Machine-learning estimates, not calculations

Compound; Theory; Remark; Work of separation per unit area [J/m2]
Fe4N(100)/WC(11-20) interface; estimated r²SCAN+rVV10; -; 5.21
Cu3TaS4(100)/LiBr(100) interface; estimated r²SCAN+rVV10; -; 0.65
TmTl(100)/IrGe(011) interface; estimated r²SCAN+rVV10; -; 3.56
HfH2(101)/Pt5Se4(001) interface; estimated r²SCAN+rVV10; -; 1.76
ScPt3(100)/cubic ZnS(100) interface; estimated r²SCAN+rVV10; this method failed a lab check: work of separation; 1.91
Pb(111)/Nb3Pt(111) interface; estimated r²SCAN+rVV10; -; 2.59
Ti3SiC2(0001)/FePt(001) interface; estimated r²SCAN+rVV10; -; 5.83
Nb(100)/CaWO4(001) interface; estimated r²SCAN+rVV10; this method failed a lab check: work of separation; 1.93
TaN(10-11) (P-6m2)/CoPt(100) interface; estimated r²SCAN+rVV10; -; 4.88
CrSi2(10-10)/Ba3In2O6(001) interface; estimated r²SCAN+rVV10; -; 2.08
SnSb2Te4(0001)/monoclinic HfZrO4(001) [ferroelectric hafnia (100)] interface; estimated r²SCAN+rVV10; -; 0.33
Ti3SiC2(0001)/NdTe(100) interface; estimated r²SCAN+rVV10; -; 2.14
P63/mmc Zn(0001) on Fd-3m YNi2(111); estimated r²SCAN+rVV10; -; 3.17
NbAs2(001)/Tl(10-10) interface; estimated r²SCAN+rVV10; -; 1.44
I41md TaAs(103) on P6/mmm YSi2(10-10); estimated r²SCAN+rVV10; -; 1.57
Rh(111)/CaAg(001) interface; estimated r²SCAN+rVV10; -; 2.82
Pd(100)/Ta2N(11-2-1) interface; estimated r²SCAN+rVV10; -; 4.81
BaAg5(11-21)/YCo5(10-10) interface; estimated r²SCAN+rVV10; -; 2.46
Os(10-10)/Sb2Se3(101) interface; estimated r²SCAN+rVV10; this method failed a lab check: work of separation; 1.99
Ti3InN(100)/KMgH3(110) interface; estimated r²SCAN+rVV10; this method failed a lab check: work of separation; 1.12
P63mc MoN(11-20) on Pmc21 AlGaN2(100) [wurtzite (11-20)]; estimated r²SCAN+rVV10; this method failed a lab check: work of separation; 3.17
Im-3m Mo(110) on Pm-3m CoAl(100); estimated r²SCAN+rVV10; -; 5.67
Nb4AlC3(0001)/Cu2ZnSiS4(010) interface; estimated r²SCAN+rVV10; this method failed a lab check: work of separation; 1.87
Pd3Sn(100)/ErAs(100) interface; estimated r²SCAN+rVV10; -; 2.82
Pm-3m TbMg(110) on Fm-3m ScN(100); estimated r²SCAN+rVV10; this method failed a lab check: work of separation; 1.6
TaNi2(001)/YH2(111) interface; estimated r²SCAN+rVV10; -; 2.87
Cu2WS4(001)/GaSb(100) interface; estimated r²SCAN+rVV10; -; 0.28
InN(0001)A/cubic ZrO2(111) interface; estimated r²SCAN+rVV10; -; 1.81
GdAlO3(001)/Ba3SiO5(112) interface; estimated r²SCAN+rVV10; -; 0.89
hexagonal La(0001)/Co2MnSi(110) interface; estimated r²SCAN+rVV10; -; 3.06
Cr3Si(100)/Ba4As2O(001) interface; estimated r²SCAN+rVV10; this method failed a lab check: work of separation; 1.52
V6C5(0001)/TiRu(111) interface; estimated r²SCAN+rVV10; -; 5.13